Estimated by a model fitted to DFT

Q: What does surrogate r²SCAN+rVV10 give for NbSe<sub>2</sub>(0001) (P6<sub>3</sub>/mmc) on Ag<sub>2</sub>F(10-10) (P-3m1)?
A: The work of separation is 0.85 J m⁻².

Q: What does surrogate r²SCAN+rVV10 give for ZrMo<sub>2</sub>(111) (Fd-3m) on YPt<sub>2</sub>(111) (Fd-3m)?
A: The work of separation is 4.98 J m⁻².

Q: What does surrogate r²SCAN+rVV10 give for I4/mmm ZrAl3(101) on P63/mmc Ti2AlN(0001)?
A: The work of separation is 3.75 J m⁻².

Task: estimate the surrogate r²SCAN+rVV10 result for Pm-3m LaPd3(110) on Im-3m Fe(100).
Answer: work of separation 2.92 J m⁻²

Q: What does surrogate r²SCAN+rVV10 give for R-3m Y2C(0001) on Pm-3m ErMg(110)?
A: The work of separation is 1.91 J m⁻².

Task: estimate the surrogate r²SCAN+rVV10 result for CuAl(11-2) (C2/m) on Ni(100) (Fm-3m).
Answer: work of separation 4.09 J m⁻²

Q: What does surrogate r²SCAN+rVV10 give for Ag<sub>3</sub>Sn(021) (Pmmn) on TaN(10-11) (P-6m2)?
A: The work of separation is 2.72 J m⁻².

Q: What does surrogate r²SCAN+rVV10 give for BaO(100) (Fm-3m) on BaTiO<sub>3</sub>(110) (P4mm)?
A: The work of separation is 0.6 J m⁻².

Q: What does surrogate r²SCAN+rVV10 give for Ca(110) (Fm-3m) on SrPd<sub>2</sub>(111) (Fd-3m)?
A: The work of separation is 1.83 J m⁻².

Task: estimate the surrogate r²SCAN+rVV10 result for TaNi<sub>2</sub>(001) (I4/mmm) on Sr<sub>3</sub>SnO(100) (Pm-3m).
Answer: work of separation 2.33 J m⁻²

Task: estimate the surrogate r²SCAN+rVV10 result for Ru(0001) (P6<sub>3</sub>/mmc) on SrF<sub>2</sub>(111) (Fm-3m) (remark: this method failed a lab check: work of separation).
Answer: work of separation 0.58 J m⁻²

Task: estimate the surrogate r²SCAN+rVV10 result for YZn(111) (Pm-3m) on V<sub>3</sub>Ge(111) (Pm-3n).
Answer: work of separation 3.23 J m⁻²

Task: estimate the surrogate r²SCAN+rVV10 result for Im-3m Fe(100) on R-3m NaLuS2(10-14) (remark: this method failed a lab check: work of separation).
Answer: work of separation 1.37 J m⁻²

Q: What does surrogate r²SCAN+rVV10 give for Zr(0001) deposited on YOF(0001) (rhombohedral oxyfluoride type) (remark: this method failed a lab check: a work of adhesion's change between two substrates)?
A: The work of separation is 0.84 J m⁻².

Q: What does surrogate r²SCAN+rVV10 give for R-3m RbLuS2(0001) on P-3m1 Pd3P2S8(0001)?
A: The work of separation is 0.41 J m⁻².

Q: What does surrogate r²SCAN+rVV10 give for V(110) (Im-3m) on CdAs<sub>2</sub>(100) (I4<sub>1</sub>22) (remark: this method failed a lab check: work of separation)?
A: The work of separation is 2.98 J m⁻².

Q: What does surrogate r²SCAN+rVV10 give for Pmn21 Cu2ZnSiS4(010) on P-3m1 MgCl2(0001)?
A: The work of separation is 0.23 J m⁻².

Q: What does surrogate r²SCAN+rVV10 give for AgGaSe<sub>2</sub>(110) (I-42d) on CuInS<sub>2</sub>(101) (I-42d)?
A: The work of separation is 0.44 J m⁻².

Task: estimate the surrogate r²SCAN+rVV10 result for Pd<sub>20</sub>Te<sub>7</sub>(11-20) (R-3) on Hf<sub>3</sub>Ge<sub>2</sub>(100) (P4/mbm).
Answer: work of separation 3.79 J m⁻²

Task: estimate the surrogate r²SCAN+rVV10 result for TaIr<sub>3</sub>(110) (Pm-3m) on K<sub>2</sub>Se(111) (Fm-3m) (remark: this method failed a lab check: work of separation).
Answer: work of separation 0.87 J m⁻²

Q: What does surrogate r²SCAN+rVV10 give for CuI(110) (F-43m) on LaSb<sub>5</sub>O<sub>12</sub>(10-14) (R-3m)?
A: The work of separation is 0.67 J m⁻².

Task: estimate the surrogate r²SCAN+rVV10 result for Ir<sub>2</sub>Si(010) (Pnma) on V<sub>3</sub>S(110) (I-42m).
Answer: work of separation 3.81 J m⁻²

Q: What does surrogate r²SCAN+rVV10 give for ZrMo<sub>2</sub>(100) (Fd-3m) on Cu<sub>3</sub>TaSe<sub>4</sub>(100) (P-43m) (remark: this method failed a lab check: work of separation)?
A: The work of separation is 2.3 J m⁻².

Q: What does surrogate r²SCAN+rVV10 give for R-3m RbErO2(0001) on P63mc AlN(10-10)?
A: The work of separation is 0.42 J m⁻².

Task: estimate the surrogate r²SCAN+rVV10 result for Ra(110) (Im-3m) on ZrGe(010) (Pnma).
Answer: work of separation 1.58 J m⁻²

Task: estimate the surrogate r²SCAN+rVV10 result for Co(10-11) (P6<sub>3</sub>/mmc) on In<sub>2</sub>Ge<sub>2</sub>O<sub>7</sub>(010) (C2/m) (remark: this method failed a lab check: work of separation).
Answer: work of separation 1.84 J m⁻²

Q: What does surrogate r²SCAN+rVV10 give for I-4 Cu2ZnSnS4(001) on R-3c InF3(10-14)?
A: The work of separation is 1.01 J m⁻².

Q: What does surrogate r²SCAN+rVV10 give for Co<sub>2</sub>MnSi(110) (Fm-3m) on TiAl<sub>3</sub>(112) (I4/mmm)?
A: The work of separation is 3.8 J m⁻².

Q: What does surrogate r²SCAN+rVV10 give for Ir(110) (Fm-3m) on Bi<sub>2</sub>Al<sub>4</sub>O<sub>9</sub>(100) (Pbam) (remark: this method failed a lab check: work of separation)?
A: The work of separation is 0.75 J m⁻².

Task: estimate the surrogate r²SCAN+rVV10 result for PdTe<sub>2</sub>(0001) (P-3m1) on BAs(110) (F-43m) (remark: this method failed a lab check: work of separation).
Answer: work of separation 0.62 J m⁻²

Q: What does surrogate r²SCAN+rVV10 give for Cu<sub>2</sub>HgSiS<sub>4</sub>(110) (Pmn2<sub>1</sub>) on RuSb<sub>2</sub>(010) (Pnnm)?
A: The work of separation is 0.72 J m⁻².

Task: estimate the surrogate r²SCAN+rVV10 result for TaGe<sub>2</sub>(10-10) (P6<sub>2</sub>22) on MgAu(110) (Pm-3m).
Answer: work of separation 1.98 J m⁻²